These calculated values have been blurred a little, so none is exact.

At the approximate r2SCAN level, the segregation energy at the most favourable site for Rh dissolved in Ru at 900 K is about -0.17 eV.
In the approximate r2SCAN description of Co dissolved in Al at 850 K, the segregation energy at the most favourable site is about -1.1 eV.
The segregation energy at the most favourable site that approximate r2SCAN assigns to I dissolved in Ti at 500 K is -0.48 eV.
At the approximate r2SCAN level, the segregation energy at the most favourable site for Fe in Ru at 800 K is -0.19 eV.
We consider Bi dissolved in Co at 850 K, for which the approximate r2SCAN segregation energy at the most favourable site is -1.6 eV.
The approximate r2SCAN data give the segregation energy at the most favourable site for C dissolved in Ni at 650 K as -0.80 eV.
Approximate r2SCAN puts the segregation energy at the most favourable site for La dissolved in Co at 650 K at -3.33 eV.
Modelling Pd dissolved in Pt at 650 K with approximate r2SCAN, one finds that the segregation energy at the most favourable site is about -0.13 eV.
